ML-r2SCAN with HSE06 band edges predicts that Li on the Ca site in monoclinic CaGe2MgO6 in C2/c (under the most favorable growth conditions for the defect) (remark: further charges may be stable) has a formation energy with Fermi level at valence band top (charge -1) of 3.27 eV.

ML-r2SCAN with HSE06 band edges gives C on the N site in monoclinic Al2Ca3N4 in C2/c (under the most favorable growth conditions for the defect) (remark: further charges may be stable) a formation energy with Fermi level at valence band top (charge -1) of 3.41 eV.

ML-r2SCAN with HSE06 band edges gives a missing Sr atom in hexagonal PtS2Sr in P6_3cm (under the most favorable growth conditions for the defect) (remark: further charges may be stable) a formation energy with Fermi level at valence band top (charge -1) of 2.33 eV.

ML-r2SCAN with HSE06 band edges gives Y on the Sr site in orthorhombic Ga3O7SrY in Cmm2 (under the most favorable growth conditions for the defect) (remark: further charges may be stable) a formation energy with Fermi level at valence band top (charge -1) of 6.26 eV.

ML-r2SCAN with HSE06 band edges predicts that N on the Bi site in tetragonal AlBiNi2Sc2 in I-42d (under the most favorable growth conditions for the defect) (remark: further charges may be stable) has a formation energy with Fermi level at valence band top (charge -1) of 6.13 eV.

ML-r2SCAN with HSE06 band edges predicts that a missing Si atom in tetragonal BeCu2SiTe4 in I-42m (under the most favorable growth conditions for the defect) (remark: further charges may be stable) has a formation energy with Fermi level at valence band top (charge -1) of 2.35 eV.

ML-r2SCAN with HSE06 band edges predicts that Fe on the Ga site in tetragonal Ag2BGaSe4 in I-4 (under the most favorable growth conditions for the defect) (remark: further charges may be stable) has a formation energy with Fermi level at valence band top (charge -1) of 1.25 eV.

ML-r2SCAN+rVV10 with HSE06 band edges predicts that Ga on the Se site in monoclinic GaPSe2Si in P2_1/m (under the most favorable growth conditions for the defect) (remark: further charges may be stable) has a formation energy with Fermi level at valence band top (charge -1) of 3.23 eV.

ML-r2SCAN with HSE06 band edges gives F on the Ga site in rhombohedral BiGaO3 in R3c (under the most favorable growth conditions for the defect) (remark: further charges may be stable) a formation energy with Fermi level at valence band top (charge -1) of 5.58 eV.

ML-r2SCAN with HSE06 band edges predicts that Al on Zn's site in Cu2ZnSiS4 in I-42m (in the growth that favours it most) (remark: further charges may be stable) has a formation energy with Fermi level at valence band top (charge -1) of 4.35 eV.

ML-r2SCAN+rVV10 with HSE06 band edges predicts that Br on the Se site in monoclinic InSbSe in Cm (under the most favorable growth conditions for the defect) (remark: further charges may be stable) has a formation energy with Fermi level at valence band top (charge -1) of 2.50 eV.

ML-r2SCAN with HSE06 band edges predicts that K on the Ba site in orthorhombic As2BaZn2 in Pnma (under the most favorable growth conditions for the defect) (remark: further charges may be stable) has a formation energy with Fermi level at valence band top (charge -1) of 0.08 eV.

ML-r2SCAN with HSE06 band edges gives Zr on Sc's site in MgSc2Se4 in Fd-3m (in the growth that favours it most) (remark: further charges may be stable) a formation energy with Fermi level at valence band top (charge -1) of 2.84 eV.

ML-r2SCAN with HSE06 band edges gives F on the O site in monoclinic O2Sc2Se in C2/m (under the most favorable growth conditions for the defect) (remark: further charges may be stable) a formation energy with Fermi level at valence band top (charge -1) of 3.54 eV.

ML-r2SCAN+rVV10 with HSE06 band edges gives F on the S site in monoclinic Cd2HgS3 in Cc (under the most favorable growth conditions for the defect) (remark: further charges may be stable) a formation energy with Fermi level at valence band top (charge -1) of 2.76 eV.

ML-r2SCAN+rVV10 with HSE06 band edges predicts that interstitial H in GeSe2 in I-42d (in the growth that favours it most) (remark: further charges may be stable) has a formation energy with Fermi level at valence band top (charge -1) of 2.95 eV.